Machine-learning estimates, not calculations

[ML-estimated HSE] cubic silicon carbide [F-43m, No. 216], Sn_i diffusion, 3C, charge state 0: migration barrier = 2.26 eV
[estimated HSE] β-Ga2O3 [C2/m], Mg on Ga's site next to interstitial Cr: pair binding energy for Mg_Ga^1- + Cr_i^2+ ⇌ (Mg_Ga-Cr_i)^1+ (positive = bound) = 1.17 eV
[surrogate HSE] alpha-quartz silicon dioxide [P3221, No. 154], Ga at the O position adjacent to an interstitial K atom: pair binding energy for Ga_O^3+ + K_i^1+ ⇌ (Ga_O-K_i)^4+ (positive = bound) = -1.24 eV
[ML-estimated HSE] rutile germanium oxide, O monovacancy adjacent to an interstitial Be atom (remark: shallow levels aren't counted): ε(2+/0) − Ev = 3.6 eV
[ML-HSE] m-zirconium oxide, Lu at the Zr position adjacent to interstitial O: pair binding energy for Lu_Zr^0 + O_i^2+ ⇌ (Lu_Zr-O_i)^2+ (positive = bound) = 0.7 eV
[surrogate HSE] wurtzite GaN [P63mc], Ca on Ga's site next to Hf on Ga's site: pair binding energy for Fermi level in the middle of the gap (positive = bound) = 0.57 eV
[surrogate HSE] alpha-aluminium oxide, Hf at the Al position adjacent to an interstitial Mn atom (remark: shallow levels aren't counted): Ec − ε(1-/2-) = 0.36 eV
[estimated r²SCAN] ZnTe [F-43m], Se migration by the vacancy mechanism, zinc-blende, on Te's site, paired with a vacancy of Te, charge +2: migration barrier = 1.52 eV
[ML-estimated HSE] Si2N2O [Cmc21], Mo on Si's site next to Sc on Si's site (remark: shallow levels aren't counted): ε(1+/0) − Ev = 2.17 eV
[estimated HSE] C [Fd-3m], Si on C's site next to interstitial Fe (remark: shallow levels aren't counted): ε(1+/0) − Ev = 3.49 eV
[ML-predicted HSE] silicon, interstitial vanadium atom adjacent to an interstitial vanadium atom (remark: shallow levels aren't counted): ε(2+/1+) − Ev = 0.42 eV
[ML-predicted HSE] 2H-tungsten diselenide, Al at the W position adjacent to a W monovacancy: pair binding energy for Al_W^0 + V_W^0 ⇌ (Al_W-V_W)^0 (positive = bound) = 1.34 eV
[ML-estimated HSE] α-SnO [P4/nmm], As on O's site next to Sc on Sn's site (remark: shallow levels aren't counted): Ec − ε(1+/0) = 0.49 eV
[surrogate HSE] C-type yttrium(III) oxide, Sr at the Y position adjacent to an interstitial Fe atom (remark: shallow levels aren't counted): Ec − ε(2+/1+) = 4.01 eV
[ML-estimated HSE] HfZrO4 [Pc], Ga on Hf's site next to interstitial O, an ordered alloy: pair binding energy for Ga_Hf^1- + O_i^2+ ⇌ (Ga_Hf-O_i)^1+ (positive = bound) = 1.15 eV
[estimated HSE] aluminum nitride, O at the N position adjacent to O at the N position: pair binding energy for Fermi level at the valence band maximum (positive = bound) = -0.59 eV